Neural-network predictions

ML-r2SCAN meta-GGA run on TmMgBe₂As₃ (space group P4̄m2, tetragonal) finished: electron mass (along c) = 1.04 m_e
ML-r2SCAN+rVV10 run on Ca(ClO₂)₂ (space group Cm, monoclinic) finished: electron mass (along c) = 1.53 m_e
ML-r2SCAN+rVV10 run on Cs₈NaP₂I₄Br₂ (space group P2₁, monoclinic) finished: electron mass (along c) = 2.54 m_e
ML-r2SCAN+rVV10 run on Sn₆H₁₀O₄ (space group P2₁/c, monoclinic) finished: electron mass (along c) = 0.77 m_e
ML-r2SCAN meta-GGA run on CuKS₂ (space group R3m, rhombohedral) finished: electron mass (along c) = 1.37 m_e
ML-r2SCAN+U run on KCuCoO₃ (space group Cmcm, orthorhombic) finished: electron mass (along c) = 2.9 m_e
ML-r2SCAN+rVV10 run on Ba₈As₃NCl₄ (space group Cmmm, orthorhombic) finished: electron mass (along c) = 0.45 m_e
ML-r2SCAN meta-GGA run on Mg₂InTaO₆ (space group R3, rhombohedral) finished: electron mass (along c) = 1.19 m_e
ML-r2SCAN meta-GGA run on Li₂TlYO₄ (space group I4̄2m, tetragonal) finished: electron mass (along c) = 0.48 m_e
ML-r2SCAN+U run on Sr4Mn3O10 (space group Cmce) finished: electron mass (along c) = 10.9 m_e
ML-r2SCAN meta-GGA run on Rb₃La(AsO₄)₂ (space group P3̄m1, trigonal) finished: electron mass (along c) = 0.54 m_e
ML-r2SCAN meta-GGA run on KNa₂BO₃ (space group Pmmn, orthorhombic) finished: electron mass (along c) = 0.50 m_e
ML-r2SCAN meta-GGA run on Y2TcO5 (space group I4/m) finished: electron mass (along c) = 1.47 m_e
ML-r2SCAN meta-GGA run on Na₅YO₄ (space group Pbca, orthorhombic) finished: electron mass (along c) = 0.50 m_e
ML-r2SCAN meta-GGA run on ScSbTiO₆ (space group P3̄1c, trigonal) finished: electron mass (along c) = 2.81 m_e
ML-r2SCAN+rVV10 run on RbNa₈Mg₄P₉ (space group Cmcm, orthorhombic) finished: electron mass (along c) = 0.78 m_e